Values estimated by a neural network for known or invented materials

formula & symmetry & functional & estimated band gap Eg [eV] \\
\hline
Be1 N2 Pd2 & #59 & ML-HSEsol & 0.00 \\
F4 Mg1 Na2 & #91 & ML-GW (G0W0@r²SCAN) & 11.20 \\